ML estimates (not calculations):

compound	theory	n-type Schottky barrier [eV]
CuAu(101)/bismite-structured Bi2O3(−101) interface	ML-r²SCAN+rVV10 with HSE06 band edges	1.65
Cr(110) on YAlO3(001) (orthorhombic perovskite structure)	ML-r²SCAN+rVV10 with HSE06 band edges	2.86
Ir(001)/TiO2-terminated cubic perovskite-structured SrTiO3(001) interface	ML-r²SCAN+rVV10 with HSE06 band edges	0.69
Os(0001)/fluorite-structured ThO2(110) interface	ML-r²SCAN+rVV10 with HSE06 band edges	3.29